Ba3Cr2S6(0 1 0) (#15), from the bulk band edges
functional: ML-hybrid DFT (HSE06)
valence band maximum below the vacuum level: 3.85 eV

NbFeSb (P-62m)
functional: ML-DFT (r2SCAN)
predicted energy gap: 0.00 eV

lanthanum vanadite (LaVO3) (#14), interstitial La (La_i) diffusion, ion charge: 3, path: the easiest
functional: ML-r2SCAN+U on a learned potential's paths
activation barrier for hopping: 1.28 eV

LaGaO3/LaSc0.5Lu0.5O3 on LaAlO3(001)
functional: an ML model of a dielectric-dependent hybrid + SOC
remark: this method failed a lab check
conduction band lineup (second layer measured from the first layer): 0.98 eV

ZnHfSe3(0001) (#148)
functional: ML-r2SCAN+rVV10
valence band maximum below the vacuum level: 6.18 eV

YIn6SbTe9 (#2)
functional: ML-r2SCAN+rVV10
shear elastic modulus: 18.0 GPa

SrAg4Ge2 (#166)
functional: ML-DFT (r2SCAN)
predicted energy gap: 0.00 eV

amorphous Al29Si5Ti4.2O61.8
functional: an ML model of a learned potential
mass density (ρ): 2.95 g/cm3

Rb4KPu3O12 (Im-3m)
functional: ML-DFT (r2SCAN)
formation enthalpy: -2.50 eV atom⁻¹

CaZn3Pd2 (#191), neutral vacancy on the Zn sublattice (V_Zn), Zn-rich limit
functional: ML-DFT (r2SCAN)
ΔE_f: 1.22 eV

Al3Ge15Pt2 (#42)
functional: ML-DFT (r2SCAN)
direction-averaged coefficient of linear thermal expansion (CLTE) at 300 K: 7.1 ×10⁻⁶ K⁻¹

CuSrCr2O4(10-14) (#166)
functional: ML-DFT (r2SCAN)
surface energy per unit area: 1.01 J/m²

YTiSi (#139)
functional: ML-DFT (r2SCAN)
shear elastic modulus: 57 GPa

C10H18CdO9 (#15)
functional: ML-r2SCAN+rVV10
predicted energy gap: 4.63 eV

Ca(111)–rock salt-type CaO(110) interface
functional: ML-r2SCAN+rVV10
remark: this method failed a lab check
work of separation W_sep: 1.46 J/m²

Pa3Fe7P4(4 0 -1) (#12)
functional: ML-DFT (r2SCAN)
surface energy per unit area: 1.65 J/m²